Estimates for ideal, clean interfaces

{"compound": "I4/mcm Ni₂B(101) deposited on Fm3̄m SrTe(100)", "method": "estimated r²SCAN+rVV10", "remark": "this method failed a lab check: work of separation", "work of separation W_sep [J/m²]": 1.25}
{"compound": "Co(0001) on a zabuyelite-type Li₂CO₃(001) substrate", "method": "estimated r²SCAN+rVV10", "remark": "this method failed a lab check: a work of adhesion's change between two substrates", "work of separation W_sep [J/m²]": 0.42}
{"compound": "P6/mmm ZrB₂(101̄1) deposited on I4̄2d SiO₂(101)", "method": "estimated r²SCAN+rVV10", "remark": "this method failed a lab check: work of separation", "work of separation W_sep [J/m²]": 2.35}
{"compound": "Ru(0001) on a K2NiF4-type Sr₂TiO₄(001) substrate", "method": "estimated r²SCAN+rVV10", "remark": "this method failed a lab check: a work of adhesion's change between two substrates", "work of separation W_sep [J/m²]": 1.01}
{"compound": "P6₃/m Si₃N₄(0001) deposited on R3̄m SmSI(0001)", "method": "estimated r²SCAN+rVV10", "work of separation W_sep [J/m²]": 0.56}
{"compound": "Pmc21 AlInN2(010) [wurtzite (10-10)] on Cmc21 SrBi2Ta2O9(110)", "method": "estimated r²SCAN+rVV10", "work of separation W_sep [J/m²]": 1.48}
{"compound": "P6₃/mmc Ti(0001) deposited on P6₃/mmc NiSb(101̄0)", "method": "estimated r²SCAN+rVV10", "work of separation W_sep [J/m²]": 3.17}
{"compound": "Fm3̄m Pt(111) deposited on Pnma Ca₂Si(100)", "method": "estimated r²SCAN+rVV10", "remark": "this method failed a lab check: work of separation", "work of separation W_sep [J/m²]": 2.75}
{"compound": "P6₄22 TaSi₂(101̄0) deposited on Fm3̄m BaS(100)", "method": "estimated r²SCAN+rVV10", "remark": "this method failed a lab check: work of separation", "work of separation W_sep [J/m²]": 1.08}
{"compound": "R3̄m Sb(0001) deposited on F4̄3m GaSb(110)", "method": "estimated r²SCAN+rVV10", "remark": "this method failed a lab check: work of separation", "work of separation W_sep [J/m²]": 0.23}
{"compound": "Fd-3m LaPt2(111) on R-3m Ba3P2O8(0001)", "method": "estimated r²SCAN+rVV10", "remark": "this method failed a lab check: work of separation", "work of separation W_sep [J/m²]": 1.42}
{"compound": "Pm3̄m PaIr₃(110) deposited on Fm3̄m TiN(100)", "method": "estimated r²SCAN+rVV10", "work of separation W_sep [J/m²]": 3.22}
{"compound": "P63/mmc V2GaC(10-10) on Im-3m Na(100)", "method": "estimated r²SCAN+rVV10", "work of separation W_sep [J/m²]": 0.9}
{"compound": "I4/mcm W₂B(211) deposited on P6̄m2 WC(101̄0)", "method": "estimated r²SCAN+rVV10", "work of separation W_sep [J/m²]": 5.38}
{"compound": "Fe(110) on a C(001) (diamond type) substrate", "method": "estimated r²SCAN+rVV10", "remark": "this method failed its lab check", "work of separation W_sep [J/m²]": 3.7}
{"compound": "Pa3̄ CuS₂(110) deposited on Cmc2₁ HfGeTe₄(010)", "method": "estimated r²SCAN+rVV10", "remark": "this method failed a lab check: work of separation", "work of separation W_sep [J/m²]": 0.31}
{"compound": "I-42m Cu2WS4(001) on Fm-3m GeTe(100)", "method": "estimated r²SCAN+rVV10", "work of separation W_sep [J/m²]": 0.26}
{"compound": "Pm3̄n Mo₃Ge(110) deposited on P6/mmm TaB₂(101̄1)", "method": "estimated r²SCAN+rVV10", "work of separation W_sep [J/m²]": 4.16}
{"compound": "I4/mmm TaNi2(001) on P-4m2 InGaAs2(100) [zincblende (110)]", "method": "estimated r²SCAN+rVV10", "remark": "this method failed a lab check: work of separation", "work of separation W_sep [J/m²]": 2.68}
{"compound": "Pnma ScAlO₃(110) deposited on P3̄m1 BaMg₂Sb₂(101̄1)", "method": "estimated r²SCAN+rVV10", "work of separation W_sep [J/m²]": 1.12}
{"compound": "P21212 Pd7Se4(010) on Pnma PdSi(101)", "method": "estimated r²SCAN+rVV10", "work of separation W_sep [J/m²]": 2.4}
{"compound": "Pa3̄ CuS₂(110) deposited on P4̄m2 AlInAs₂(112) [zincblende (110)]", "method": "estimated r²SCAN+rVV10", "remark": "this method failed a lab check: work of separation", "work of separation W_sep [J/m²]": 1.1}
{"compound": "P6₃/m Ti₃Se₄(101̄0) deposited on Fm3̄m Ca(111)", "method": "estimated r²SCAN+rVV10", "work of separation W_sep [J/m²]": 1.54}
{"compound": "P-4m2 InGaSb2(100) [zincblende (110)] on P42/mnm MgF2(100)", "method": "estimated r²SCAN+rVV10", "work of separation W_sep [J/m²]": 0.22}